- tetragonal Rh2PtInSi in P4/mmm, #123: ML-r2SCAN small-sphere absorption in water over the 700–1350 nm range 5.14 μm²/μm³
- tetragonal Ba2Sn5Al3 in I4/mmm, #139: ML-r2SCAN small-sphere absorption in water over the 700–1350 nm range 4.56 μm²/μm³
- cubic TiNbVRu in F-43m, #216: ML-r2SCAN small-sphere absorption in water over the 700–1350 nm range 3.86 μm²/μm³
- orthorhombic Sm3Os in Pnma, #62: ML-r2SCAN small-sphere absorption in water over the 700–1350 nm range 5.01 μm²/μm³
- hexagonal Zr4InPdN2 in P-6m2, #187: ML-r2SCAN small-sphere absorption in water over the 700–1350 nm range 5.15 μm²/μm³
- Ce2RuZn4 in P4/nmm: ML-r2SCAN small-sphere absorption in water over the 700–1350 nm range 4.10 μm²/μm³
- tetragonal W2GaSi3 in P4mm, #99: ML-r2SCAN small-sphere absorption in water over the 700–1350 nm range 4.74 μm²/μm³
- orthorhombic Mg4Mn3Cu in Pmmm, #47: ML-r2SCAN small-sphere absorption in water over the 700–1350 nm range 4.01 μm²/μm³
- orthorhombic BaSMo in Imm2, #44: ML-r2SCAN+rVV10 small-sphere absorption in water over the 700–1350 nm range 5.52 μm²/μm³
- PdAlGe in F-43m: ML-r2SCAN small-sphere absorption in water over the 700–1350 nm range 7.02 μm²/μm³
- Ti3V6Sb4Mo9P2 in P321: ML-r2SCAN small-sphere absorption in water over the 700–1350 nm range 3.29 μm²/μm³
- orthorhombic Sr2S2ZnAl in Ibam, #72: ML-r2SCAN small-sphere absorption in water over the 700–1350 nm range 10.3 μm²/μm³
- rhombohedral Zr3NbV8 in R3m, #160: ML-r2SCAN small-sphere absorption in water over the 700–1350 nm range 3.50 μm²/μm³
- rhombohedral BaCaPtAl in R3m, #160: ML-r2SCAN+rVV10 small-sphere absorption in water over the 700–1350 nm range 7.46 μm²/μm³
- rhombohedral Sc2Ga16Mg in R3m, #160: ML-r2SCAN small-sphere absorption in water over the 700–1350 nm range 1.80 μm²/μm³
- orthorhombic TiAuZnGa in Pmmm, #47: ML-r2SCAN small-sphere absorption in water over the 700–1350 nm range 6.59 μm²/μm³
- rhombohedral Y16P9Se6S in R3m, #160: ML-r2SCAN small-sphere absorption in water over the 700–1350 nm range 23.7 μm²/μm³
- orthorhombic TiWCo in Imma, #74: ML-r2SCAN small-sphere absorption in water over the 700–1350 nm range 3.32 μm²/μm³
- monoclinic Au6WSn2 in C2/m, #12: ML-r2SCAN small-sphere absorption in water over the 700–1350 nm range 3.89 μm²/μm³
- monoclinic Cu2GaZn3 in P21, #4: ML-r2SCAN small-sphere absorption in water over the 700–1350 nm range 2.97 μm²/μm³
- monoclinic Sc3Ga4Ge4 in C2/m, #12: ML-r2SCAN small-sphere absorption in water over the 700–1350 nm range 3.52 μm²/μm³
- BaPtAs2 in Cmcm: ML-r2SCAN small-sphere absorption in water over the 700–1350 nm range 7.38 μm²/μm³
- trigonal Mg4ScTaB8 in P3m1, #156: ML-r2SCAN small-sphere absorption in water over the 700–1350 nm range 6.42 μm²/μm³
- trigonal PdAu3In3Mg3 in P3m1, #156: ML-r2SCAN small-sphere absorption in water over the 700–1350 nm range 4.22 μm²/μm³
- orthorhombic BaAl3GaP in Cmcm, #63: ML-r2SCAN small-sphere absorption in water over the 700–1350 nm range 4.81 μm²/μm³
- hexagonal LaMnSn5IrRh in P-6m2, #187: ML-r2SCAN small-sphere absorption in water over the 700–1350 nm range 4.81 μm²/μm³
- cubic Tb4GaSe3 in Pm-3m, #221: ML-r2SCAN+rVV10 small-sphere absorption in water over the 700–1350 nm range 9.9 μm²/μm³
- tetragonal NbPd4Cu5 in P4/mmm, #123: ML-r2SCAN small-sphere absorption in water over the 700–1350 nm range 3.97 μm²/μm³
- trigonal Ta6CPt in P-31c, #163: ML-r2SCAN small-sphere absorption in water over the 700–1350 nm range 3.59 μm²/μm³
- tetragonal BaIr2Ag in P4/mmm, #123: ML-r2SCAN small-sphere absorption in water over the 700–1350 nm range 4.57 μm²/μm³
- trigonal EuCd2Sb2 in P-3m1, #164: ML-r2SCAN small-sphere absorption in water over the 700–1350 nm range 2.36 μm²/μm³
- Sr10La2Cu16Ni5 in C2: ML-r2SCAN small-sphere absorption in water over the 700–1350 nm range 6.60 μm²/μm³